# Surrogate-model predictions

Crystal, Symmetry, Case, Theory, Remark, Result
"Zn–Si–Al–O glass (18.1 at.% Zn, 12.7 at.% Si, 10.3 at.% Al and 58.9 at.% O)", -, -, ML-r2SCAN with HSE06's shift, a learned potential made the glass; this method failed a lab check, predicted Tauc bandgap Eg 4.09 eV
Fm-3m TiN(100) on P63/mmc Ru(0001), -, -, ML-r2SCAN+rVV10, this method failed a lab check, work of separation 2.80 J m⁻²
C8H4Cl2N2, C2/c, -, ML-r2SCAN+rVV10, -, hole mass 4.6 m_0
ZrSe2 monolayer on an In(001) electrode, -, -, ML-r2SCAN+rVV10 with HSE06 band edges, this method failed a lab check, n-type Schottky barrier height 0.24 eV
monoclinic AgGaO3Zn, #8, -, ML-r2SCAN, -, orientation-averaged linear expansion coefficient α(300 K) 4.2 ppm/°C
Sn2S3(001) [Pnma] with an YSe(100) [Fm-3m] overlayer, -, -, ML-r2SCAN+rVV10, this method failed a lab check, work of separation 1.23 J m⁻²
tetragonal GeN4SiZn2, #82, substitutional Ga impurity at the Si site (Ga_{Si}), ML-HSE06, further charges may be stable, (0/−1) thermodynamic transition level above the valence band edge 0.50 eV
"La–Si–O glass (30.3 at.% La, 8.1 at.% Si and 61.6 at.% O)", -, -, ML-r2SCAN with HSE06's shift, a learned potential made the glass; this method failed a lab check, predicted Tauc bandgap Eg 5.33 eV